Approximate values from a learned model (not first-principles results)

amorphous Hf58Ta38Si4 oxide by ML-r²SCAN+rVV10 (remark: a learned potential made the glass) → average coordination number of the cations 6.07
glassy Zr₀.₅₄Ti₀.₄Ba₀.₀₆O₁.₉₄ by ML-r²SCAN+rVV10 (remark: a learned potential made the glass) → average coordination number of the cations 6.34
amorphous Zn35Ga26P24Ge15 oxide by ML-r²SCAN+rVV10 (remark: a learned potential made the glass) → average coordination number of the cations 4.28
glassy hafnium yttrium oxynitride (Y/(Hf+Y) = 0.22, N/(N+O) = 0.67) by ML-r²SCAN+rVV10 (remark: a learned potential made the glass) → average coordination number of the cations 5.64